These calculated values have been blurred a little, so none is exact.

The approximate HSE06 data give the migration barrier (along [0 0 1]) for migration of the S interstitial in α-quartz GeO2 (#152, charge state 0) as about 0.4 eV.
If approximate r2SCAN is used for Br as an interstitial at the interface of Si on Si0.75Ge0.25(001) (0.83×10¹⁴ per cm²) (remark: the alloy is an ordered stand-in), the resulting segregation energy (from the interior of Si0.75Ge0.25) is -0.1 eV.
For the transition level above valence band (0/-2) of the H-H pair (H_i–H_i) in monoclinic HfO2 (#14), approximate r2SCAN yields about 3.87 eV.
For a system consisting of migration of the Br interstitial in GaP (charge state -1) (remark: The lowest form's or the saddle's largest moves, in the smaller cell and then in HSE06, add up to over 0.8 Å, so HSE06's value is less sure), the approximate r2SCAN migration barrier (in all three dimensions) is 1.3 eV.
For reference, the approximate r2SCAN upper bound on the migration barrier (in all three dimensions) for Ru migration by the interstitial mechanism in Al2O3 (R-3c, corundum, charge +1, unpaired electrons: 1) is about 2.91 eV.
According to approximate r²SCAN with HSE06 band edges, the electron barrier for NbO on ZnO(000-1) (remark: this method failed its lab check) equals -0.87 eV.
In the case of La on Zr's site next to La on Zr's site in HfZrO4 (Pc, an ordered alloy) (remark: La_Zr–La_Zr(0) has rearranged away from the named sites; the host may rearrange around La_Zr–La_Zr(0)), the transition level above valence band (0/-2) from approximate PBE0 is about 1.6 eV.
System: the Be-O pair (Be_In–O_P) in InP; functional: approximate HSE06; binding energy (positive if they attract) (Be_In(-1) + O_P(+1) + 2 h⁺ → Be_In–O_P(+2)): 1.40 eV.
As for manganese incorporated on aluminum, gallium or indium sites at the interface between In0.5Al0.5As and the In0.5Ga0.5As(001) substrate (incorporated dose: 1.44x10^14 at/cm2), the energy relative to the main interface site (in place of Ga, in the second atomic layer of In0.5Ga0.5As) with approximate HSE06 comes out at about 0.0 eV.
The metastable transition level above valence band (0/-1) obtained with approximate PBE0 for C on B's site in BN (F-43m) is 5.87 eV.
The metastable transition level below conduction band (+5/+4) for the C-Si pair (C_O–Si_Hf) in ferroelectric orthorhombic HfO2, according to approximate HSE06, is about 4.9 eV.
If approximate r2SCAN is used for crystalline HfYC2 on an a-Al2O3 substrate (remark: a learned potential made the glass), the resulting unrelaxed work of separation is 3.9 J/m².
For the TaSi2/Si(110) interface, with Zr segregation (remark: this method failed its lab check), the electron barrier expected from approximate r²SCAN with HSE06 band edges is about 0.36 eV.
System: the O-Zn pair (O_P–Zn_Ga) in GaP; functional: approximate HSE06; binding energy (positive if they attract) (Fermi level at the conduction band's bottom): about -0.27 eV.
Method: approximate HSE06; property: transition level below conduction band (+3/+1); structure: the C-H pair (C_O–H_i) in monoclinic HfO2; value: about 2.5 eV.
For the lowest energy found relative to the nearest pair (charge +1, 4.5 Å apart) for the Al-C pair (Al_Ga–C_Ga) in GaN, the approximate r2SCAN value is about -0.07 eV.
In this work, the segregation energy (from the interior of Ge) for tellurium occupying Ge or Si lattice sites at the interface of germanium on (001)-oriented silicon (incorporated dose: 1.69x10^14 at/cm2) at the approximate HSE06 level is -0.1 eV.
